ML-r2SCAN+U shifted to the HSE06 gap predicts that Zr2CrAgSbP3O15 in C2/c has an onset of direct absorption at 1 per μm of 4.19 eV. ML-r2SCAN predicts that VCrFeSi₂C₃ in F-43m has an interband ε2 (2 eV) of 19.9.